Output of a DFT surrogate (not simulated directly)

With ML-HSE06, we obtain for tetragonal Al$_4$SnSb$_2$Se [No. 121] an estimated minimum direct band gap of 1.50 eV.

With ML-HSE06, we obtain for orthorhombic KCd(OCN)$_3$ [No. 62] an estimated minimum direct band gap of 5.80 eV.

With ML-r²SCAN, we obtain for monoclinic Na$_2$HgSiTe$_3$Se [No. 8] an estimated minimum direct band gap of 1.35 eV.

Calculations on ZnPSe2 [Pca21] with ML-r²SCAN+rVV10 yield an estimated minimum direct band gap of 1.72 eV.

With ML-HSE06, we obtain for tetragonal BaLi$_8$Pb$_3$O$_8$ [No. 90] an estimated minimum direct band gap of 3.51 eV.

Calculations on LiTcO4·3H2O [P63mc] with ML-HSE06 yield an estimated minimum direct band gap of 5.07 eV.

Calculations on C8H6AgF6N4As [Fdd2] with ML-HSE06 yield an estimated minimum direct band gap of 3.55 eV.

Calculations on PuMnCdPd2F10 [P-1] with ML-r²SCAN yield an estimated minimum direct band gap of 0.55 eV.

With ML-r²SCAN+rVV10, we obtain for monoclinic Rb$_2$KSbCl$_6$ [No. 14] an estimated minimum direct band gap of 3.90 eV.

With ML-HSE06, we obtain for triclinic C$_{20}$H$_{36}$Cl$_2$CuN$_{12}$O$_8$ [No. 2] an estimated minimum direct band gap of 3.87 eV.

Calculations on monoclinic Ge$_{10}$F$_{22}$Cl$_4$Se$_2$Sn [No. 15] with ML-r²SCAN+rVV10 yield an estimated minimum direct band gap of 3.12 eV.

With ML-HSE06, we obtain for Ba2BiYS5 [Cmc21] an estimated minimum direct band gap of 2.40 eV.

Calculations on orthorhombic SmAcSc$_2$O$_6$ [No. 26] with ML-r²SCAN (remark: 4f levels left out) yield an estimated minimum direct band gap of 4.80 eV.

With ML-HSE06, we obtain for monoclinic Nd$_2$BeSiMoO$_9$ [No. 11] (remark: 4f levels left out) an estimated minimum direct band gap of 4.54 eV.

Calculations on Sm3Y2Ga3O12 [Ia-3d] with ML-HSE06 (remark: 4f levels left out) yield an estimated minimum direct band gap of 5.15 eV.

With ML-HSE06, we obtain for monoclinic Ba$_2$Zn(PaO$_4$)$_2$ [No. 12] an estimated minimum direct band gap of 4.67 eV.

With ML-HSE06, we obtain for Al7Cd3HgLi3P12Si [P-42_1m, No. 113] an estimated minimum direct band gap of 2.13 eV.

Calculations on trigonal RbScCr$_2$O$_8$ [No. 164] with ML-HSE06 yield an estimated minimum direct band gap of 3.80 eV.

With ML-HSE06, we obtain for triclinic ZnPo$_2$Te$_4$S$_2$ [No. 2] an estimated minimum direct band gap of 0.85 eV.

With ML-r²SCAN+U, we obtain for tetragonal LaYV$_2$O$_8$ [No. 119] an estimated minimum direct band gap of 3.47 eV.

Calculations on cubic Y$_4$N$_3$F$_3$ [No. 199] with ML-HSE06 yield an estimated minimum direct band gap of 3.45 eV.

With ML-HSEsol, we obtain for orthorhombic HgGa$_2$P$_3$H$_3$Ge [No. 36] an estimated minimum direct band gap of 2.30 eV.

With ML-r²SCAN, we obtain for monoclinic K$_3$VO$_3$S [No. 11] an estimated minimum direct band gap of 3.50 eV.

With ML-GW (G0W0@r²SCAN), we obtain for trigonal CdZn$_2$As$_2$ [No. 164] an estimated minimum direct band gap of 0.92 eV.